Learned estimates of DFT results for real and hypothetical materials.

orthorhombic GaPrSi2 (Amm2) was studied in ML-r2SCAN (remark: 4f levels left out), where its predicted Eg equals 0.0 eV.
Within ML-r2SCAN and r2SCAN+rVV10, tetragonal CdSiSb2 (I-42d) is found to have a static relative permittivity of 16.
Within ML-r2SCAN, monoclinic Al2Zn2S5(20-1) (C2) is found to have a specific surface energy of 0.6 J m⁻².
Within ML-r2SCAN+rVV10 with HSE06 band edges, a Nb(110) contact to 1L antimonene (remark: this method failed a lab check) is found to have a barrier height ΦBn of 0.8 eV.
Within ML-r2SCAN+rVV10, amorphous SiO2-HfO2-WO3 (molar ratio 73:17:10) (remark: a learned potential made the glass) is found to have a tensile modulus of 62 GPa.
trigonal Y2ZrNb2As4PtS2(01-11) (P3m1) was studied in ML-r2SCAN+rVV10, where its workfunction equals 4.1 eV.
a TiC(100) contact to 1L PtS2 was studied in ML-r2SCAN+rVV10 with HSE06 band edges (remark: this method failed a lab check), where its barrier height ΦBn equals 0.7 eV.
monoclinic Co2KClO6 (Cm) was studied in ML-r2SCAN, where its heat of formation equals -0.8 eV/atom.
A strontium-on-rubidium substitution (SrRb) in HP-RbB3O5 was studied in an ML model of the study of a defect (r2SCAN, against HSE06's band edges, with one trapped carrier's self-interaction removed) (remark: further charges may be stable), where its formation energy of the defect with the Fermi level at mid-gap, under growth conditions that favour it equals 0.4 eV.
Within ML-r2SCAN+rVV10 with HSE06 band edges, ZrGeTe4(010) (Cmc21) with a K2MgH4(001) (I4/mmm) overlayer is found to have a valence band lineup (K2MgH4 measured from ZrGeTe4) of -0.5 eV.
Within ML-r2SCAN+rVV10, tetragonal Si3Ni8GeSb4 (P4mm) is found to have a heat of formation of -0.2 eV/atom.
Within ML-r2SCAN, monoclinic Zn2Pt3Hf(100) (P2/c) is found to have a workfunction of 4.5 eV.
ZnBeSe2 (P-4m2) was studied in ML-r2SCAN, where its high-frequency dielectric constant ε∞ (r2SCAN) equals 6.0.
Within ML-r2SCAN, orthorhombic Ti2AmLiO6 (Pmc21) is found to have a me* of 12 m_0.
Within ML-r2SCAN, the ScZn/Si(110) metal-semiconductor junction, with Pt segregation is found to have an interfacial energy γ of -0.7 J m⁻².
Within ML-GW (G0W0@r2SCAN), hexagonal Ta6Ba3Si4O26 (P-62m) is found to have a predicted Eg of 5.4 eV.
bilayer ScOCl was studied in ML-r2SCAN+rVV10 (remark: this method failed a lab check), where its work of separation W_sep equals 0.21 J m⁻².
orthorhombic BeBaO2 (Cmce) was studied in ML-HSE06 with spin-orbit coupling where it matters, over all directions, where its me* equals 0.8 m_0.
HfVGa (I4/mmm) was studied in ML-r2SCAN, where its shear elastic modulus equals 71 GPa.
Within ML-r2SCAN, amorphous Hf0.68Ge0.32O0.98N0.68 (remark: a learned potential made the glass) is found to have a static relative permittivity εr of 19.
CaF2(110) (Fm-3m)/Rb2S(111) (Fm-3m) was studied in ML-r2SCAN+rVV10 (remark: this method failed a lab check), where its W_sep equals 0.5 J m⁻².
Within ML-r2SCAN+rVV10 with HSE06 band edges, hydrogen at an interstitial site (H_i) in orthorhombic SnCdAsP (I212121) (in the growth regime where the defect forms most readily) (remark: further charges may be stable) is found to have a formation energy ΔEf with the Fermi level at the center of the bandgap of 1.1 eV.
Within ML-r2SCAN with HSE06's shift, amorphous TiO2-Bi2O3 (molar ratio 75:25) (remark: a learned potential made the glass; this method failed a lab check) is found to have a predicted Tauc gap of 3.6 eV.
hexagonal NiAlV2 (P63/mmc) was studied in ML-r2SCAN, quasi-harmonic to first order, where its r²SCAN orientation-averaged coefficient of linear thermal expansion at 300 K equals 9 ×10⁻⁶ K⁻¹.
bilayer LaSe3 was studied in ML-r2SCAN+rVV10 (remark: this method failed a lab check), where its work of separation W_sep equals 0.34 J m⁻².
Within ML-r2SCAN, hexagonal Zn3RuY3Ge2 (P-62m) is found to have a shear elastic modulus of 49 GPa.
Within ML-r2SCAN, cubic SnIr6ScB(111) (F-43m) is found to have a specific surface energy of 2.2 J m⁻².
Within ML-r2SCAN and r2SCAN+rVV10, Sr2GeSe4 (P21) is found to have a high-frequency relative permittivity of 5.6.
Gd2Ti2O7(100) (Fd-3m) covered by Ni(100) (Fm-3m) was studied in ML-r2SCAN+rVV10 with HSE06 band edges (remark: this method failed a lab check; 4f levels left out), where its barrier height ΦBn equals 1.1 eV.
Within ML-r2SCAN+rVV10, monolayer WSe2 on Zn(10-10) is found to have an unrelaxed interfacial cleavage energy of 0.4 J m⁻².
Within an ML model of the bands' velocities (r2SCAN, with PBEsol's spin-orbit correction), rhombohedral Si6Ni11Rh6Au3 (R-3) is found to have an intraband plasma energy at the r2SCAN level of 2.6 eV.
Within ML-r2SCAN, the (001) surface of SmTiO3Br (C2/m) (from the bulk band edges) (remark: 4f levels left out) is found to have a VBM depth below vacuum of 7.5 eV.